Estimates for ideal, clean interfaces

With ML-predicted r2SCAN+rVV10, we obtain for Pnma SrCO3(001) on Fm-3m Rb2Te(111) an interfacial work of separation of 0.61 J/m2.
Calculations on Fd-3m LaRh2(110) on Fm-3m TiN(100) with ML-predicted r2SCAN+rVV10 yield an interfacial work of separation of 2.35 J/m2.
Calculations on the cubic Al(100)/orthorhombic CaTi₂O₄(010) interface with ML-predicted r2SCAN+rVV10 yield an interfacial work of separation of 2.19 J/m2.
With ML-predicted r2SCAN+rVV10, we obtain for the orthorhombic Nb₂B₃(010)/monoclinic Nb₂Se(100) interface an interfacial work of separation of 3.2 J/m2.
Calculations on the hexagonal NbB₂(112̄0)/monoclinic Pd₅B₂(100) interface with ML-predicted r2SCAN+rVV10 yield an interfacial work of separation of 3.32 J/m2.
With ML-predicted r2SCAN+rVV10, we obtain for P63/mmc AuSn(10-11) on R-3m NaTlO2(10-14) (remark: this method failed a lab check: work of separation) an interfacial work of separation of 1.13 J/m2.
With ML-predicted r2SCAN+rVV10, we obtain for Im-3m Mo(110) on F-43m ScNiSb(110) (remark: this method failed a lab check: work of separation) an interfacial work of separation of 3.64 J/m2.
With ML-predicted r2SCAN+rVV10, we obtain for P63/mmc Hf(10-10) on Pnma LaBO3(100) (remark: this method failed a lab check: work of separation) an interfacial work of separation of 1.8 J/m2.
With ML-predicted r2SCAN+rVV10, we obtain for the orthorhombic BaTiO₃(010)/orthorhombic CaZrO₃(100) interface an interfacial work of separation of 2.73 J/m2.
With ML-predicted r2SCAN+rVV10, we obtain for the trigonal Co₂AlSi₂(0001)/orthorhombic Ag₂GeS₃(010) interface (remark: this method failed a lab check: work of separation) an interfacial work of separation of 1.36 J/m2.
With ML-predicted r2SCAN+rVV10, we obtain for the cubic SnTe(110)/cubic MgAl₂O₄(110) interface an interfacial work of separation of 0.6 J/m2.
With ML-predicted r2SCAN+rVV10, we obtain for the cubic SrMg(111)/trigonal Nd₂O₃(0001) interface (remark: this method failed a lab check: work of separation) an interfacial work of separation of 1.05 J/m2.
Calculations on the orthorhombic ZrGe(110)/tetragonal HfH₂(101) interface with ML-predicted r2SCAN+rVV10 yield an interfacial work of separation of 1.86 J/m2.
Calculations on the orthorhombic ZnSiN₂(100)/orthorhombic Na₂PtO₂(011) interface with ML-predicted r2SCAN+rVV10 yield an interfacial work of separation of 1.64 J/m2.
Calculations on the hexagonal MgB₂(0001)/tetragonal AcOBr(001) interface with ML-predicted r2SCAN+rVV10 (remark: this method failed a lab check: work of separation) yield an interfacial work of separation of 0.31 J/m2.
With ML-predicted r2SCAN+rVV10, we obtain for the hexagonal Ti₂AlN(0001)/rhombohedral Al₄C₃(0001) interface (remark: this method failed a lab check: work of separation) an interfacial work of separation of 2.46 J/m2.